| crystal | space group | theory | hole mass [m0] |
|---|---|---|---|
| Cu3Ni2SbO6 | C2/m | ML-r²SCAN+U | 3.7 |
| La3MoS6 | P2/m | ML-r²SCAN+rVV10 | 2.08 |
| Si7H14Cl2N6OS2 | P-1 | ML-r²SCAN+rVV10 | 7.9 |
| Rb2GdYS4 | Cc | ML-DFT-r2SCAN | 1.19 |